Machine-learning estimates, not calculations

Mg(10$\bar{1}$0)/LaCuO$_{3}$(10$\bar{1}$4) by surrogate r2SCAN+rVV10 → W$_{sep}$ 5.34 J m-2
V$_{3}$Si(110)/MgV$_{2}$O$_{6}$(001) by surrogate r2SCAN+rVV10 (remark: this method failed a lab check: work of separation) → W$_{sep}$ 3.09 J m-2
NiB(111)/MgSe(100) by surrogate r2SCAN+rVV10 (remark: this method failed a lab check: work of separation) → W$_{sep}$ 0.54 J m-2
P6/mmm LaGa2(10-11) on I4/mcm Ta2Si(101) by surrogate r2SCAN+rVV10 → W$_{sep}$ 2.81 J m-2
P21/m TaSe3(10-2) on P63/mmc Ru(0001) by surrogate r2SCAN+rVV10 → W$_{sep}$ 2 J m-2
PdCoO$_{2}$(01$\bar{1}$5)/InBi(001) by surrogate r2SCAN+rVV10 → W$_{sep}$ 1.7 J m-2
Ir(001) on top of ζ-Fe2N-type W$_{2}$C(111) by surrogate r2SCAN+rVV10 (remark: this method has passed no lab check, and failed one on pairs that react) → W$_{sep}$ 4.82 J m-2
NbSb$_{2}$(001)/SrSb$_{2}$O$_{6}$(10$\bar{1}$1) by surrogate r2SCAN+rVV10 (remark: this method failed a lab check: work of separation) → W$_{sep}$ 2.68 J m-2